Rough figures, taken from calculations and perturbed at random

monoclinic HfO2, tin-tungsten pair (Sn_Hf–W_Hf) | approximate HSE | association energy (isolated defects minus complex) for Sn_Hf^{×} + W_Hf^{•} → (Sn_Hf–W_Hf)^{•} -0.25 eV
4H-SiC (P6_3mc), boron-oxygen pair (B_C–O_i) | approximate HSE | association energy (isolated defects minus complex) for B_C′ + O_i^{×} → (B_C–O_i)′ 0.7 eV
wurtzite GaN (P6_3mc), fluorine-fluorine pair (F_N–F_N) | approximate HSE | association energy (isolated defects minus complex) for F_N^{×} + F_N^{×} → (F_N–F_N)^{×} 0.21 eV